These calculated values have been blurred a little, so none is exact

We ran approximate HSE06 on magnesium in place of one silicon atom beside substitutional aluminum on the silicon sublattice in 4H-SiC and found that its fixed-charge binding energy for Al_Si(-1) + Mg_Si(-2) → Al_Si–Mg_Si(-3) is -1.18 eV.

We ran approximate HSE06 on substitutional aluminum on the hafnium sublattice next to strontium in place of one hafnium atom in monoclinic HfO2 (space group P21/c) and found that its fixed-charge binding energy (q = -3) is 0.6 eV.

When a Si vacancy beside a missing O atom in alpha-quartz SiO2 (space group P3221) is calculated with approximate HSE06 (remark: a lower state of v_O–v_Si(+2) may be missing; v_O–v_Si(+2) may not be converged), the energy gain upon v_O(+2) + v_Si(0) → v_O–v_Si(+2) is 3.97 eV.

We ran approximate r2SCAN on Si_Zr + V_Zr complex [-4] in monoclinic ZrO2 and found that its kinetic barrier to long-range diffusion (within the (0 1 -1) plane) is 4.51 eV.

When the Al_Hf-Y_Zr complex in HfZrO4 (space group Pc) (an ordered alloy) is calculated with approximate HSE06 (remark: the host may rearrange around Al_Hf–Y_Zr(0)), the neutral binding energy is 1.3 eV.

When La on Hf's site next to P on Si's site in hafnon, HfSiO4 is calculated with approximate HSE06, the Fermi-level-dependent binding energy at mid-gap is 0.75 eV.

When the Be_Al-Ti_Al pair in 2H-AlN is calculated with approximate HSE06, the stabilization energy of the pair in Be_Al(-1) + Ti_Al(0) → Be_Al–Ti_Al(-1) is 0.3 eV.

When interstitial Ar atoms carrying total charge 0 in InGaZnO4 (space group P2/m) (ordered crystalline) is calculated with approximate r2SCAN, the migration barrier (along [0 1 0]) is 0.8 eV.

When a Mn atom occupying a Ga site next to interstitial Be in wurtzite GaN (space group P63mc) is calculated with approximate HSE06, the binding energy with pair and constituents neutral is 3.12 eV.

We ran approximate HSE06 on the Si_N-Ti_Si complex in β-Si3N4 (remark: some electrons of Si_N–Ti_Si(-3) may be the host's own; some electrons of Si_N–Ti_Si(-4) may be the host's own; Si_N–Ti_Si(-4) may not be converged) and found that its -3/-4 ionization level above the VBM is 5.73 eV.

When Be occupying one Ga site in the first coordination shell of a vacancy left by a missing O atom in β-Ga2O3 (space group C2/m) is calculated with approximate HSE06, the complex binding energy with E_F at mid-gap is 1.79 eV.

When a missing aluminum atom beside a Mg_Al substitution in alpha-Al2O3 is calculated with approximate HSE06 (remark: Mg_Al–v_Al(+1) can rearrange into a lower defect; the host may rearrange around Mg_Al–v_Al(+1); Mg_Al–v_Al can rearrange into a lower defect; v_Al(+2) can rearrange into a lower defect; the host may rearrange around v_Al(+2); v_Al can rearrange into a lower defect), the pair binding energy (Mg_Al(-1) + v_Al(+2) → Mg_Al–v_Al(+1)) is 1.12 eV.

When the nearest-neighbour configuration of a vacancy on the Te sublattice and Na occupying one Cd site in cubic CdTe is calculated with approximate HSE06, the ε(+1/-1) above the valence band maximum is 1.5 eV.

We ran approximate HSE06 on indium substituting for silicon next to a carbon interstitial in diamond cubic Si (space group Fd-3m) and found that its binding energy in the neutral charge state is 1.7 eV.

When N replacing an O atom beside substitutional C on the O sublattice in bixbyite In2O3 is calculated with approximate HSE06 (remark: C_O–N_O(+5) may not be converged), the location of ε(+5/+3) above the valence band edge is 1.78 eV.

When interstitial Ta diffusion in CaF2 (space group Fm-3m) (fluorite-type, charge +2, unpaired electrons: 1) is calculated with approximate HSE06, the hopping barrier for long-range diffusion (in all three dimensions) is 3.47 eV.

When the C vacancy and a single N atom replacing C side by side in C (space group Fd-3m) is calculated with approximate HSE06, the transition level for +1/0 relative to the VBM is 0.87 eV.